Properties predicted by machine learning for possibly hypothetical materials (not first-principles results)

* Sr2Sc2O5 (P-3m1): ML-r2SCAN (remark: without LO-TO splitting) highest phonon wavenumber at q = 0 (without LO–TO splitting) 695 cm⁻¹
* ZnGeP2(110)/CrSi2(10-10) heterojunction: ML-r2SCAN+rVV10 with HSE06 band edges valence-band edge of the film above that of the substrate -0.28 eV
* bilayer HfNCl: ML-r2SCAN+rVV10 (remark: this method failed a lab check) separation work 0.251 J m-2
* CsYW2O8 (P2/c, monoclinic): ML-r2SCAN static k value 11.7
* SrMgPF(102) (P4/nmm, tetragonal), from the bulk band edges: ML-r2SCAN valence band maximum below the vacuum level 4.05 eV
* BaAgSbSe3 (C2/m): ML-r2SCAN+rVV10 effective hole mass 0.69 m_0
* MnGaTaO6 (Pm, monoclinic): ML-HSE06, on the structure from r2SCAN ion-clamped dielectric constant from the HSE06 hybrid functional 5.42
* Ca2CrTa2O8 (P-1, triclinic): ML-r2SCAN+U effective hole mass 22.3 m_0
* BL ZnTl2Te4 (SG #186): ML-r2SCAN+rVV10 (remark: this method failed a lab check) separation work 0.324 J m-2
* SrCo2O4 (Pnma, orthorhombic): ML-r2SCAN+U+rVV10 ΔEf -1.77 eV atom⁻¹
* LiMg14Ni4TaO20(001) (P21/m, monoclinic): an ML model of the study of adsorption in HSE06 (starting from r2SCAN's structures) adsorption energy E_ads of H2O calculated with the HSE06 hybrid functional -0.71 eV
* Sc2S3 (Fddd, orthorhombic), substitutional Mn on the Sc site (MnSc): ML-HSE06 (remark: further charges may be stable) (0/-1) defect level above the top of the valence band 0.88 eV
* La6Mg20In3 (R-3m): ML-r2SCAN K0 40.8 GPa
* amorphous La42B37Al21 oxide: ML-r2SCAN (remark: a learned potential made the glass) static relative permittivity εr 14.1
* crystalline OsCa/Al2O3: ML-r2SCAN (remark: a learned potential made the glass) unrelaxed work of adhesion 3.18 J m-2
* GeO_x-inserted amorphous SiO2/HfO2 at a cation dose of 3.6×10¹⁴ cm⁻²: ML-r2SCAN (remark: a learned potential made the glass; this method failed a lab check; the HfO2 is largely crystalline) ΔVth -0.060 V
* amorphous Ga13Si27Ge9Te24Se27: ML-r2SCAN+D3 (remark: a learned potential made the glass) ΔE_form -0.17 eV atom⁻¹
* K2CdGeTe4(100) (I-42m, tetragonal): ML-r2SCAN+rVV10 surface energy 0.31 J m-2
* Cr3SbO7 (Ima2), neutral Sb vacancy, Sb-rich: ML-r2SCAN formation energy E_f 6.16 eV
* Si2Sn10Ge3As20 (P-1, triclinic): ML-HSE06 high-frequency dielectric constant 13.6
* CaLi2BiAs (P21/m, monoclinic): ML-r2SCAN estimated band-gap energy 0.00 eV
* Sr2GeO4(110) (I4/mmm, tetragonal), from the bulk band edges: ML-r2SCAN valence band maximum below the vacuum level 6.26 eV
* Cd4Te3O (P-43m, cubic), native Te interstitial (Te_i): ML-r2SCAN+rVV10 with HSE06 band edges (remark: further charges may be stable) (+1/0) defect level above the top of the valence band 0.46 eV
* PdCu/Ge(001) stack: ML-r2SCAN interface energy -0.34 J m-2